Machine-learning estimates, not calculations

ML-r²SCAN+rVV10 predicts that the orthorhombic V2B3(010)/cubic Cr(111) interface has a work of separation of 5.3 J/m^2.
ML-r²SCAN+rVV10 gives the cubic YMg(100)/cubic HoTl(110) interface a work of separation of 2.1 J/m^2.
ML-r²SCAN+rVV10 predicts that the Ru(0001)–MgF2(101) (rutile structure) interface (remark: this method failed a lab check: a work of adhesion's change between two substrates) has a work of separation of 0.7 J/m^2.
ML-r²SCAN+rVV10 predicts that the cubic ZrW2(110)/cubic Cu3VSe4(110) interface (remark: this method failed a lab check: work of separation) has a work of separation of 3 J/m^2.
ML-r²SCAN+rVV10 predicts that the tetragonal La2BiO2(101)/orthorhombic SrCaGe(101) interface (remark: this method failed a lab check: work of separation) has a work of separation of 1.3 J/m^2.
ML-r²SCAN+rVV10 predicts that the tetragonal Nb5Se4(110)/tetragonal RuO2(101) interface has a work of separation of 2.1 J/m^2.
ML-r²SCAN+rVV10 gives the cubic Pt(110)/trigonal Ta2C(0001) interface a work of separation of 6.2 J/m^2.
ML-r²SCAN+rVV10 predicts that Fm-3m Au(111) on P63/mmc Ti2GaN(0001) has a work of separation of 4.8 J/m^2.